# Machine-learning estimates for real and hypothetical materials

We ran an ML model of the study of adsorption in HSE06 (starting from r²SCAN's structures) on the (100) surface of Ti4Si3Te5 in P21 and found that its HSE06-calculated fluorine adsorption energy ΔE_F is -0.14 eV.
When the (1 1 1) surface plane of CdIr₂Se₄ in Fd3̄m, No. 227 is calculated with ML-r2SCAN, the VBM depth below vacuum is 4.40 eV.
We ran ML-r²SCAN+rVV10 on the (0 0 1) surface plane of Pb₂CsI₅ in I4/mcm, No. 140 and found that its VBM depth below vacuum is 5.32 eV.
When Mn₃TeO₆ in R3̄, No. 148 is calculated with ML-r²SCAN+rVV10, the shear modulus of elasticity is 51 GPa.
We ran ML-r2SCAN on HfS in Pma2 and found that its ρ(300 K) is 44.4 μΩ cm.
When Ca2AuSi in R3m is calculated with ML-r2SCAN, the unscreened plasma frequency is 3.49 eV.
We ran ML-r2SCAN on Sr₂Hf₃O₈ in P6₃mc, No. 186 and found that its low-frequency dielectric constant is 13.5.
When Rb₁₂Zn₆CdTe₁₅Se₄ in P2₁/m, No. 11 is calculated with ML-HSE06, the ε_∞ is 5.32.
We ran ML-r²SCAN with HSE06 band edges on the point defect Si(O) in Sr₂GeO₄ in Fddd, No. 70 (remark: further charges may be stable) and found that its (+/0) level relative to the valence band maximum is 3.34 eV.
We ran ML-r2SCAN on ZrTaAs in Pnma, No. 62 and found that its predicted bandgap energy is 0.00 eV.
We ran ML-r²SCAN+rVV10 on monolayer GaS contacted by ZrSiSe and found that its unrelaxed work of separation W_sep is 0.25 J/m^2.
When monolayer MoTe₂ contacted by Ta₂Se is calculated with ML-r²SCAN+rVV10, the unrelaxed work of separation W_sep is 0.34 J/m^2.